Approximate values: calculated results with some random noise added.

Entry for sample 1 of the contact of amorphous Ti0.50Si0.50 on silicon with Si replaced by In at plane 2, site 1 (4 Si neighbours): approximate r²SCAN (VASP, relaxed, spin orbit: False) segregation energy from the bulk = -1.09 eV.
Modelling Al for Si in the film (site 1, with 2 Ge and 2 Si as neighbours) at a contact of amorphous Ti0.50(Si,Ge)0.50 on Si0.5Ge0.5, sample 11 with approximate HSE06+SOC, one finds that the segregation energy from the bulk is -0.9 eV.
Note on As in a void of the film (site 3, with 2 Ti and 6 Si as neighbours) at a contact of amorphous Ti0.50Si0.50 on Si, sample 6: segregation energy from the bulk with approximate r²SCAN (VASP, relaxed, k points: 4) is 0.38 eV.
For the Se-doped a-Ti0.50(Si,Ge)0.50/Si0.5Ge0.5 contact (sample 2, dopant on Ge site 4 in plane 4, with 3 Ge and 1 Si neighbors), the approximate r²SCAN (VASP, relaxed) segregation energy from the bulk is about -0.20 eV.
The approximate HSE06+SOC number for the segregation energy from the bulk of P_Si in the film at the a-Ti0.50(Si,Ge)0.50/Si0.5Ge0.5 interface (sample 17, site 3, neighbors: 3 Ti, 1 Ge, 2 Si) is -1.05 eV.
For the segregation energy from the bulk of the B dopant occupying void site 2, surrounded by 1 Ti and 2 Si atoms, in the film of amorphous-Ti0.50Si0.50-on-Si contact sample 4, approximate r²SCAN (VASP, relaxed, k points: 4) yields -1.1 eV.
For sample 1 of the contact of amorphous Ti0.50Si0.50 on silicon with Si replaced by As at plane 2, site 1 (4 Si neighbours), the segregation energy from the bulk expected from approximate r²SCAN (VASP, relaxed, cutoff ev: 450, datasets: semicore) is -0.8 eV.
For reference, the approximate HSE06+SOC (Ansatz) segregation energy from the bulk for substitutional Sn on Si site 10, coordinated by 4 Ti and 3 Si, on the film side of the interface between Si and amorphous Ti0.50Si0.50 (wide sample 10) is about -0.77 eV.
This section concerns the As-for-Si substitution in layer 2 of wide a-Ti0.50(Si,Ge)0.50/Si0.5Ge0.5 interface sample 1 (site 1, NN: 3 Ge + 1 Si), whose segregation energy from the bulk in approximate r²SCAN (VASP, relaxed) is about -1.23 eV.
With exchange and correlation described by approximate r²SCAN (VASP, relaxed), the segregation energy from the bulk for the Sb dopant occupying Si site 2 in plane 1 of an amorphous Ti0.50Si0.50 contact to Si (3 Ti and 3 Si nearest neighbors, sample 23) is about -1.08 eV.
Within the approximate r²SCAN (Ansatz, on VASP's structure) approximation, the segregation energy from the bulk for the B-on-Si defect in atomic layer 5 (site 8, next to 4 Si atoms) of the Si/amorphous Ti0.50Si0.50 junction, wide sample 1 takes the value about -0.74 eV.
Our approximate r²SCAN (VASP, relaxed) estimate of the segregation energy from the bulk for In for Si in plane 3 (site 1, with 2 Ge and 2 Si as neighbours) at a contact of amorphous Ti0.62(Si,Ge)0.38 on Si0.5Ge0.5, sample 1 is -0.1 eV.
Within the approximate r²SCAN (VASP, relaxed, k points: 4) approximation, the segregation energy from the bulk for the P dopant occupying Si site 4 in plane 2 of an amorphous Ti0.33Si0.67 contact to Si (1 Ti and 4 Si nearest neighbors, sample 2) takes the value about -0.32 eV.
For the segregation energy from the bulk of the Sn dopant occupying Si site 2 in plane 1 of an amorphous Hf0.50Si0.50 contact to Si (3 Hf and 3 Si nearest neighbors, sample 3), approximate r²SCAN (VASP, unrelaxed, k points: 4, spin orbit: False) yields 0.4 eV.
